Within ML-r2SCAN with HSE06 band edges, the O_Bi defect in CuBi2KS4 [Cmc21] (remark: further charges may be stable) is found to have a transition level above valence band (+1/0) of 0.39 eV.

Within ML-r2SCAN with HSE06 band edges, the Ni_Nb defect in NbLi4KO5 [P-1] (remark: further charges may be stable) is found to have a transition level above valence band (+1/0) of 1.15 eV.

Within ML-r2SCAN with HSE06 band edges, Ba on O's site in Yb2Te4O11 [C2/c] (remark: further charges may be stable) is found to have a transition level above valence band (+1/0) of 2.49 eV.

Ga on Si's site in AlVSiO6 [I-42d] was studied in ML-r2SCAN with HSE06 band edges (remark: further charges may be stable), where its transition level above valence band (+1/0) equals 0.64 eV.

The Cl_O defect in ordered Mg0.125Zn0.875O [Cm] was studied in ML-r2SCAN with HSE06 band edges (remark: further charges may be stable), where its transition level above valence band (+1/0) equals 2.78 eV.

Within ML-r2SCAN+rVV10 with HSE06 band edges, the Li_Ca defect in Ca6Sb2SnSe [P21/c] (remark: further charges may be stable) is found to have a transition level above valence band (+1/0) of 0.06 eV.

Within ML-r2SCAN with HSE06 band edges, the V_O defect in Hf3Sr4O10 [Cmce] (remark: further charges may be stable) is found to have a transition level above valence band (+1/0) of 4.40 eV.

Within ML-r2SCAN+rVV10 with HSE06 band edges, interstitial Ac in Li6AcSb3 [P-3] (remark: further charges may be stable) is found to have a transition level above valence band (+1/0) of 0.82 eV.